Surrogate-model predictions

At the surrogate r2SCAN+rVV10 level, I4/mmm ZrH2(101) on I41/amd Mo2N(100) shows a work of separation (WoS) of 2.9 J/m2.
According to surrogate r2SCAN+rVV10, titanium trialuminide (001) on top of lanthanum copper oxyselenide (102) (remark: this method failed a lab check: work of separation) has a work of separation (WoS) of 1.6 J/m2.